Compound & Space group & Case & Method & Remark & Result \\
\hline
V2CH & P-3m1 & (01-13) surface & ML-r2SCAN meta-GGA & - & work function Φ 3.83 eV \\
LiAlGeO4 & P4122 & - & ML-B3LYP & without LO-TO splitting & ω$_{max}$(Γ) 820 1/cm \\
ScGa/Si (111) interface & - & - & ML-r2SCAN with HSE06 band edges & this method failed a lab check & electron injection barrier 0.26 eV \\
BaReN2 & P63/mmc & - & ML-r2SCAN meta-GGA & - & ω$_{p}$ 3.56 eV \\
rhombohedral Ga$_{4}$CdSb$_{4}$Se & R3m & Au-for-Cd substitution & ML-HSE06 hybrid DFT & further charges may be stable & (+/0) donor level above the valence band 0.01 eV \\
stack of two AlTe monolayers & - & - & ML-r2SCAN+rVV10 & this method failed a lab check & interfacial work of separation 0.215 J m⁻² \\
tetragonal Y$_{4}$As$_{3}$Se & I4/mmm & (100)-oriented surface & ML-r2SCAN meta-GGA & - & work function Φ 3.16 eV \\
Au & Fm-3m & dilute Zn solute & ML-r2SCAN meta-GGA & - & E$_{sol}$ relative to the pure solute element -0.53 eV \\